These notes report only estimates from a machine-learned model of what the named methods would give, not calculations or measurements. Some random noise has been added.

What does ML-predicted HSE06 give for the neutral-pair binding energy (positive when the pair is more stable than its separate neutral parts) of a defect pair in litharge-type SnO with an empty O lattice site next to Li at an interstitial site? 1.10 eV.
The table lists the ML-predicted HSE06 binding energy for Zn at a site normally held by Te next to a single C atom replacing Mo in monolayer MoTe2 (remark: all defects neutral) as about 1.3 eV.
The ML-predicted HSE06 number for the defect-pair binding energy (all species neutral, positive for attraction) of a pair of adjacent defects in Si2N2O (Cmc21) comprising As on the O sublattice and one Se atom in place of a host O atom is -0.48 eV.
Based on ML-predicted HSE06, the binding energy (energy released when two neutral defects form a neutral pair) for the Bi_N substitutional defect and Ti on the Si sublattice side by side in Si3N4 is estimated at about 1.33 eV.
